Properties predicted by machine learning for possibly hypothetical materials

| Formula | Space group | System | Method | Remark | Result |
|---|---|---|---|---|---|
| Ba$_{2}$Ca$_{2}$OSe$_{2}$F$_{2}$ | I4/mmm | (105)-oriented surface | ML-r2SCAN meta-GGA | - | ionization potential (IP) 3.86 eV |
| Zr$_{7}$NbSi$_{2}$N$_{12}$ | R-3m | (0001)-oriented surface | ML-RPBE | - | DFT (RPBE) adsorption energy for Cl* -0.43 eV |
| amorphous B77Si17Al6 oxide | - | - | ML-r2SCAN meta-GGA | a learned potential made the glass | low-frequency dielectric constant 3.65 |
| Nb$_{2}$NiAlS$_{4}$ | C2 | - | ML-HSE06 hybrid DFT | - | predicted E$_{g}$ 0.18 eV |
| Sc3Pd12Sn | P4/mmm | (212) surface | ML-r2SCAN meta-GGA | - | γ$_{surf}$ 1.62 J/m² |
| Sr$_{2}$RhTaO$_{6}$ | I4/m | Zn$_{Ta}$ | ML-r2SCAN with HSE06 band edges | further charges may be stable | acceptor ionization energy (-/0) 0.65 eV |
| amorphous SnInSe (atomic ratio Sn:In:Se = 37:15:48) | - | - | ML-r2SCAN+rVV10 | a learned potential made the glass | ρ 5.62 g cm⁻³ |
| Ir3V on amorphous ZrO2 | - | - | ML-r2SCAN meta-GGA | a learned potential made the glass; this method failed a lab check | effective gate work function φ$_{m}$,eff 4.61 eV |
| Zn/N-terminated diamond (001) contact | - | - | ML-r2SCAN with HSE06 band edges | this method failed a lab check | Schottky barrier to the conduction band 3.29 eV |
| Mn$_{7}$Al$_{7}$V$_{14}$InAg$_{5}$ | R3m | (01-18)-oriented surface | ML-r2SCAN meta-GGA | - | γ$_{surf}$ 1.78 J/m² |
| CsNa$_{2}$PS$_{4}$ | I-42m | (102)-oriented surface, from the bulk band edges | ML-HSE06 hybrid DFT | - | ionization potential (IP) 5.38 eV |
| K$_{2}$CO$_{3}$ (potassium carbonate) | C2/c | Ge$_{O}$ | ML-HSE06 hybrid DFT | further charges may be stable | acceptor ionization energy (-/0) 3.89 eV |
| GaSb/Ga$_{0.375}$Al$_{0.625}$Sb heterostructure grown on InSb(001) | - | - | ML-HSE06+SOC | this method failed a lab check | electron barrier from GaSb into Al$_{0.625}$Ga$_{0.375}$Sb 0.56 eV |
| SrAg$_{2}$NdSe$_{4}$ | I222 | - | ML-r2SCAN+rVV10 | 4f levels left out | predicted E$_{g}$ 0.00 eV |
| β-Al$_{1.25}$In$_{0.25}$Ga$_{0.5}$O$_{3}$/β-Ga$_{1.75}$Al$_{0.25}$O$_{3}$ heterostructure grown on β-In$_{0.25}$Ga$_{1.75}$O$_{3}$(−201) | - | - | an ML model of a dielectric-dependent hybrid+SOC | this method failed a lab check | hole barrier from β-Al$_{1.25}$In$_{0.25}$Ga$_{0.5}$O$_{3}$ into β-Al$_{0.25}$Ga$_{1.75}$O$_{3}$ -0.14 eV |
| Sr3MgTcO6 | R-3c | - | ML-r2SCAN meta-GGA | - | formation energy -2.73 eV atom⁻¹ |
| amorphous Ta0.7Y0.3O2.2 on GaAs | - | - | ML-r2SCAN with hybrid band edges | a learned potential made the glass; this method failed a lab check | conduction band discontinuity (barrier for electrons) 1.45 eV |
| P6/mmm ScB2(0001) on P63/mmc MoSe2(0001) | - | - | ML-r2SCAN+rVV10 with HSE06 band edges | this method failed a lab check | Schottky barrier to the conduction band 0.55 eV |
| CoPt (001) on a Nb$_{2}$GaC (10-10) substrate | - | - | ML-r2SCAN+rVV10 | this method failed a lab check | separation work 3.33 J/m² |
| amorphous Al84Zr8La8 oxynitride with 22% N | - | - | ML-r2SCAN+rVV10 | a learned potential made the glass | energy of formation from the elements -2.85 eV atom⁻¹ |
| RbSrBr$_{3}$ | P321 | - | ML-r2SCAN+rVV10 | - | effective mass of holes 5.8 m_e |
| C$_{7}$H$_{4}$AgNO$_{2}$S$_{2}$ | P2$_{1}$/c | - | ML-HSE06+D3 | - | predicted E$_{g}$ 2.68 eV |
| Y$_{2}$In/InGaP$_{2}$ (110) contact | - | - | ML-r2SCAN with HSE06 band edges | this method failed a lab check | Schottky barrier to the conduction band 0.69 eV |
| BaNbPoSe | Cc | - | ML-r2SCAN meta-GGA | - | formation energy -1.19 eV atom⁻¹ |
| In$_{0.25}$Al$_{0.0625}$Ga$_{0.6875}$As/In$_{0.75}$Ga$_{0.25}$As$_{0.875}$P$_{0.125}$ heterostructure grown on InP(001) | - | - | ML-HSE06+SOC | this method failed a lab check | electron barrier from In$_{0.25}$Al$_{0.0625}$Ga$_{0.6875}$As into In$_{0.75}$Ga$_{0.25}$As$_{0.875}$P$_{0.125}$ -0.19 eV |
| Bi (0001) on B (10-11) | - | - | ML-r2SCAN+rVV10 with HSE06 band edges | this method failed a lab check | Schottky barrier to the conduction band 1.62 eV |
| Sr$_{16}$Cu$_{7}$WO$_{28}$ | P1 | - | ML-r2SCAN+U | - | effective mass of holes 4.5 m_e |
| La$_{5}$Sn$_{5}$Pd$_{18}$Rh$_{12}$ | Pmmm | neutral V$_{La}$, La-rich | ML-r2SCAN meta-GGA | - | energy of formation 5.23 eV |
| AgAlTe$_{2}$ (101) on a KLuS$_{2}$ (10-11) substrate | - | - | ML-r2SCAN+rVV10 | this method failed a lab check | separation work 0.50 J/m² |
| Sr$_{2}$Si$_{6}$H$_{6}$O$_{13}$ | P2 | - | ML-r2SCAN meta-GGA | without LO-TO splitting | top zone-centre optical mode 3106 cm-1 |
| amorphous Sn–Zn–Mg–O (18 at.% Sn, 16.8 at.% Zn, 6.1 at.% Mg and 59 at.% O) | - | - | ML-r2SCAN+rVV10 | a learned potential made the glass | energy of formation from the elements -1.84 eV atom⁻¹ |
| IrGa/AlAs (001) contact | - | - | ML-r2SCAN with HSE06 band edges | this method failed a lab check | Schottky barrier to the conduction band 0.91 eV |